Estimates, from a fitted model

Columns: ML-estimated transverse sound velocity [mm/μs]; ML-estimated atomic volume [Å³]; ML-estimated formation enthalpy [eV/atom]; ML-estimated fusion temperature [K]; ML-estimated thermal conductivity [W/(m K)]
Sn3Zr5B, 3.23, 20.0, -0.79, 2162, 12
monoclinic Re3Cu2Se6 (C2/c), 1.80, 20.0, -0.36, 1206, 1.6
V0.05Ti0.95, 2.96, 17.45, -0.01, 1695, 15
LiRb2I2Br, 1.34, 38.5, -1.73, 769, 0.60
monoclinic MnH4MoO6 (C2/c), 2.33, 10.89, -1.53, 772, 1.5
AlIn3SbP3, 2.61, 25.9, -0.35, 1188, 5.0
LuNi0.76Co0.24Sb, 2.54, 20.1, -0.86, 1682, 2.6
Sn2Mg3NaK, 2.24, 28.9, -0.32, 966, 1.3